Estimates, from a fitted model

# ML-estimated cell parameter c [nm]; ML-estimated enthalpy of formation [eV/at.]; ML-estimated coefficient of thermal conductivity [W/m·K]; ML-estimated melting point [kelvins]; ML-estimated characteristic Debye temperature [K]
Eu₀.₈₂Sr₀.₁₈Co₁.₈₈As₂ (I4/mmm, No. 139) 1.15 -0.69 8.3 1500 260
O12 Os1 Tl2 W3 (P31c, No. 159) 0.85 -1.79 1.36 1100 240
Cr11 O30 Rb4 (R3̄m, No. 166) 1.01 -1.93 2.15 920 270
Ge6 Tm1 V6 (P6/mmm, No. 191) 0.76 -0.45 5.1 1800 510
Al5 W1 (P6₃22, No. 182) 0.97 -0.17 35.4 1700 550
B1 S9 W1 Y3 (P6₃, No. 173) 0.62 -1.50 1.29 1400 290
Co2 Ni1 O2 Sr2 Te2 (I4/mmm, No. 139) 1.92 -1.38 2.00 1400 210
Pt5Si2 (P41212) 0.73 -0.62 12.2 1500 250
H3 O8 Tm1 V2 (P3̄m1, No. 164) 0.58 -2.29 2.66 1100 390
LaNi0.84Sb0.816Bi1.224 (P4/nmm) 1.06 -0.76 10.3 1400 210
Sn₀.₉₉Si₀.₀₁S₂ (P3̄m1, No. 164) 0.64 -0.53 3.98 1000 230
MgCoCu (P63/mmc) 0.84 -0.06 28.5 1100 340
CdPtCl6 (R-3) 1.72 -0.88 1.27 680 180
La0.38Pb0.62MnO3 (R-3c) 1.35 -2.14 5.6 1600 400
Ba3 Cl2 S4 Zn2 (I4/mmm, No. 139) 1.67 -2.03 0.84 1300 240
Ag₀.₃₃Ir₀.₆₇S₂ (P3̄m1, No. 164) 0.81 -0.39 7.6 1300 250
Ce1 Er1 Ge3 Rh1 (P6₃/mmc, No. 194) 0.63 -0.91 3.57 1600 280
KMg2 (P63/mmc) 1.33 0.01 26.9 690 260
CdHBrO (P63mc) 1.07 -1.17 1.77 850 210
Au₀.₅₉₆Cl₀.₄Sb₀.₃₀₁₂Sn₀.₇₀₂₈ (P6₃/mmc, No. 194) 1.53 -0.33 10.8 670 150
AgMnFeF6 (P321) 0.73 -2.36 1.76 910 290
P1 S1 Sc1 (P6̄2m, No. 189) 0.57 -1.57 5.7 1600 470
TbCo₀.₁Os₁.₉Si₂ (I4/mmm, No. 139) 1.04 -0.70 20.6 2400 330
FeTe₀.₅S₀.₅ (P4/nmm, No. 129) 0.69 -0.34 3.97 1300 220